Neural-network predictions for known or invented materials:

| Compound | Symmetry | Method | Estimated band-gap energy [eV] |
|---|---|---|---|
| Na₄GeSiO₆ | No. 31 | ML-HSE06 | 5.21 |
| Y₂WO₆ (yttrium oxytungstate) | No. 15 | ML-HSE06 | 4.18 |
| Ge₂Sn₂S₇ | No. 7 | ML-HSE06 | 2.13 |
| Li4Sr3Si2N6 | Cm | ML-HSE06 | 3.38 |
| Ca₂BaMoO₆ | No. 12 | ML-HSE06 | 3.60 |
| HgCd2Se3 | Cc | ML-HSE06 | 0.92 |
| KMnPuBr₆ | No. 7 | ML-HSE06 | 2.86 |
| BaCaLaTaO₆ | No. 176 | ML-G0W0 with spin-orbit coupling | 6.10 |
| Sc₂CdGa₂CCl₁₀ | No. 13 | ML-HSE06 | 3.77 |
| Ba₁₅Bi₃As₂O₃₅ | No. 143 | ML-G0W0 with spin-orbit coupling | 2.96 |
| Cs₂BaTe₂ | No. 72 | ML-HSE06 | 2.85 |
| AlZn₂Ga₄Ag₉S₁₄ | No. 1 | ML-HSE06 | 2.16 |
| Rb₅OIBr₂ | No. 1 | ML-DD-RSH-CAM | 4.23 |
| Np₁₆Ge₇MoSe₃₂ | No. 215 | ML-HSEsol | 0.63 |
| Li₅Ce₅Ge₄P₁₂ | No. 117 | ML-HSE06 | 0.91 |
| LiScGe2O6 | C2/c | ML-DD-r²SCANH | 7.40 |